Note: every value here is a machine-learned estimate of the named method's result; none was calculated or measured. Some random noise has been added.

Note on substitutional P at the Zr2Si/Si(111) interface (remark: an idealized interface): segregation energy (dopant energy at the best interface site minus that inside the semiconductor) with ML-predicted r2SCAN is -1.3 eV.
Checked the ML-predicted r2SCAN solute segregation energy (energy with the dopant at its preferred interface site less that with it in the semiconductor) for substitutional Zn at the interface of Ca5Ge3 on Si(001) (remark: an idealized interface) and got about -2.13 eV.
Applied to an interstitial H atom placed at the amorphous Si0.7Ge0.3O2-on-Si(001) interface (remark: an idealized interface; a learned potential made the glass), ML-predicted r2SCAN gives the interfacial dopant segregation energy as -2.01 eV.
The ML-predicted r2SCAN+rVV10 number for the film-substrate work of separation (including relaxation, with the impurity remaining on the surface where it is more stable) of the Co(0001)/CrB-type VB(111) interface with Cl impurities at 8.6e14 cm⁻² (remark: this method has passed no lab check, and failed one on pairs that react) is 0.9 J/m2.
The short answer is that the ML-predicted r2SCAN best-site segregation energy for interstitial Nb at the interface that Ge(110) forms with TaGe2 (remark: an idealized interface) is about -3.46 eV.
The trap binding energy (last interstitial only, all species neutral, positive if trapped) obtained with ML-predicted HSE06 for an extra C atom between lattice sites attached to a vacancy whose nearest neighbours include four C in Si is 2.7 eV.
Turning to interstitial Ru in the interfacial region of TiAl2/Si(110) (remark: an idealized interface), the ML-predicted r2SCAN segregation energy amounts to about -1.4 eV.
As for the Bi-on-Si substitution placed at the NiGa-on-SiGe(001) interface (remark: an idealized interface), the interface segregation energy (lowest-energy interface site minus semiconductor bulk site) with ML-predicted r2SCAN comes out at -1.4 eV.
What does ML-predicted HSE06 give for the binding energy (separated minus paired, all defects neutral) of substitutional P on the O site with one H atom in place of a host O atom as its nearest neighbour in Cu2O (Pn-3m)? 0.2 eV.
